| crystal | symmetry | case | method | formation energy [eV] |
|---|---|---|---|---|
| SrLa₃In₄ | No. 123 | neutral La monovacancy (V_La), La-rich conditions | ML-r2SCAN | 1.97 |